# Learned estimates of DFT results for possibly hypothetical materials (not first-principles results)

crystal	symmetry	theory	electronic dielectric constant
hexagonal Sc₂Zn₃N₄	P6₃/mmc	ML-HSE	7.12
LuScO3	P63cm	ML-HSE	3.80
SrHf2O5	Cmce	ML-r²SCAN	3.87
monoclinic Mg₂SO₆H₂	C2/c	ML-r²SCAN	2.40